Machine-learning estimates, not calculations

With ML-estimated r2SCAN+rVV10, we obtain for a Rh2P(100) (Fm-3m)/Pr2O2Se(01-11) (P-3m1) stack (remark: this method failed a lab check: work of separation) a separation work of 1.96 J/m². Calculations on a PtGe2(110) (Pnnm)/Tl(10-10) (P63/mmc) stack with ML-estimated r2SCAN+rVV10 yield a separation work of 1.02 J/m². With ML-estimated r2SCAN+rVV10, we obtain for an YPd3(100) (Pm-3m)/Ba3MgNb2O9(01-11) (P-3m1) stack (remark: this method failed a lab check: work of separation) a separation work of 2.46 J/m². With ML-estimated r2SCAN+rVV10, we obtain for a LaNi2(100) (Fd-3m)/TmIn3(100) (Pm-3m) stack a separation work of 2.54 J/m². With ML-estimated r2SCAN+rVV10, we obtain for P63mc CdSe(11-20) on I41/a SrWO4(101) a separation work of 0.46 J/m². With ML-estimated r2SCAN+rVV10, we obtain for P63/mmc Cr2AlC(0001) on R-3c IrF3(10-14) (remark: this method failed a lab check: work of separation) a separation work of 4.21 J/m². Calculations on a Ti5Si3(0001) (P63/mcm)/MgCl2(0001) (P-3m1) stack with ML-estimated r2SCAN+rVV10 (remark: this method failed a lab check: work of separation) yield a separation work of 0.54 J/m². With ML-estimated r2SCAN+rVV10, we obtain for Sn(100) in contact with Si-terminated RuSi(111) (remark: this method has passed no lab check, and failed one on pairs that react) an ideal work of separation (W_sep) of 1.57 J/m².